Surrogate-model predictions

* α-aluminium oxide, Li at the Al position neighboring Zn at the Al position: ML-estimated hybrid DFT (HSE06) pair binding energy (Li_Al^• + Zn_Al^• → (Li_Al-Zn_Al)^••, energy cost of separating the pair) 0.11 eV
* hexagonal gallium mononitride, Ca at the Ga position neighboring Mo at the Ga position: ML-predicted hybrid DFT (HSE06) pair binding energy (Ca_Ga′ + Mo_Ga^••• → (Ca_Ga-Mo_Ga)^••, energy cost of separating the pair) 1.53 eV